Surrogate-model predictions

Compound; Functional; Remark; Work of separation [J/m^2]
R-3m Sb(0001) on Pm-3m HoRh(111); ML-predicted r2SCAN+rVV10; -; 2.17
tetragonal NbAs(001) deposited on orthorhombic K₂S₃(010); ML-predicted r2SCAN+rVV10; this method failed a lab check: work of separation; 2.98